Values estimated by a neural network for known or invented materials.

- Y6Zn2S3 [C2/m, monoclinic]: ML-r²SCAN bulk modulus K 67 GPa
- YBiCu2 [Pmma, orthorhombic]: ML-r²SCAN+rVV10 bulk modulus K 78 GPa
- BaPrFe2O5 [Pmma, orthorhombic]: ML-r²SCAN+U bulk modulus K 136 GPa
- Al4SiO8 [P4_2/nnm, tetragonal]: ML-r²SCAN bulk modulus K 225 GPa
- ScIr4ZnGe2 [P4/mmm, tetragonal]: ML-r²SCAN bulk modulus K 228 GPa
- Zn3MoO5 [P1, triclinic]: ML-r²SCAN bulk modulus K 151 GPa
- CdGa4As4S [Cm, monoclinic]: ML-r²SCAN bulk modulus K 69 GPa
- Ba2MgAu4Al3 [P-4m2, tetragonal]: ML-r²SCAN bulk modulus K 64 GPa
- Li3Rh2Bi2 [R3m, rhombohedral]: ML-r²SCAN bulk modulus K 77 GPa
- SmTa3N6 [P2_1/m, monoclinic]: ML-LDA bulk modulus K 265 GPa
- Pd12CuAg3 [P4/mmm, tetragonal]: ML-r²SCAN bulk modulus K 166 GPa
- Zr5S7 [P2/m, monoclinic]: ML-r²SCAN+rVV10 bulk modulus K 86 GPa
- Sc5Cu3Ni6Bi14 [Fm-3m, cubic]: ML-r²SCAN bulk modulus K 78 GPa
- Pb5TeO8 [P2_1/c, monoclinic]: ML-r²SCAN bulk modulus K 42.3 GPa
- Ca9In6Pd8Au4 [C2, monoclinic]: ML-r²SCAN bulk modulus K 69 GPa
- NaLi2SF [P3m1, trigonal]: ML-r²SCAN bulk modulus K 41.8 GPa